Machine-learning estimates for possibly hypothetical materials:

When Li<sub>La</sub> in LiLa<sub>3</sub>GeS<sub>7</sub> (P6<sub>3</sub>) (in the growth that favours it most) is calculated with ML-r2SCAN with HSE06 band edges (remark: further charges may be stable), the ΔH<sub>f</sub> (E<sub>F</sub> = E<sub>VBM</sub> + E<sub>g</sub>/2) is 1.14 eV.

When NbRb<sub>2</sub>SeI<sub>5</sub> (P1) is calculated with ML-r2SCAN+rVV10, the hole mass is 1.19 m0.

When NiSr<sub>2</sub>C<sub>6</sub> (P4/mmm) is calculated with ML-DFT-HSE06 (remark: without LO-TO splitting), the highest Γ-point phonon frequency is 1960 cm-1.

When monolayer GeSe in contact with Au(110) is calculated with ML-r2SCAN+rVV10 with HSE06 band edges (remark: this method failed a lab check), the E<sub>c</sub> − E<sub>F</sub> at the interface is 0.95 eV.

When Bi3O4F (Cc) is calculated with ML-r2SCAN+rVV10, the electron band mass is 0.77 m0.

When TiPo<sub>3</sub>S<sub>8</sub> (Ia-3) is calculated with ML-DFT-HSE06, the ε<sub>∞</sub> is 12.6.

We ran ML-DFT-r2SCAN on a (10-3) slab of V<sub>3</sub>LaSiN<sub>8</sub> (P2<sub>1</sub>/m) and found that its ionization energy is 5.02 eV.

When Si6P5Pt10 (C2/c) is calculated with ML-DFT-r2SCAN, the estimated E<sub>gap</sub> is 0.00 eV.